These calculated values have been blurred a little, so none is exact.

Result for nickel in silver at 800 K, approximate r²SCAN level, segregation free energy at grain boundaries (ΔF_seg): about 0.01 eV.
Estimated segregation free energy at grain boundaries (ΔF_seg) for bismuth in platinum at 600 K (approximate r²SCAN): -0.96 eV.
Question: For mercury in ruthenium at 600 K, what is the segregation free energy at grain boundaries (ΔF_seg) in approximate r²SCAN? Answer: -0.8 eV.
The value we adopt for the approximate r²SCAN segregation free energy at grain boundaries (ΔF_seg) of scandium in gold at 750 K is about -0.4 eV.
Question: For Na in Ta at 500 K, what is the segregation free energy at grain boundaries (ΔF_seg) in approximate r²SCAN? Answer: about -1.01 eV.
Result for nickel in iridium at 850 K, approximate r²SCAN level, segregation free energy at grain boundaries (ΔF_seg): -0.3 eV.
